| Formula | Functional | Remark | Static dielectric constant |
|---|---|---|---|
| amorphous Ge0.17Si0.33S0.5 | ML-r2SCAN | a learned potential made the glass | 8.1 |
| amorphous silicon magnesium oxynitride (Mg/(Si+Mg) = 0.48, N/(N+O) = 0.35) | ML-r2SCAN | a learned potential made the glass | 8.6 |
| amorphous Ba39Al37Si24 oxynitride with 16% N | ML-r2SCAN | a learned potential made the glass | 11.2 |
| amorphous Si0.53B0.42Ge0.05O1.79 | ML-r2SCAN | a learned potential made the glass | 3.69 |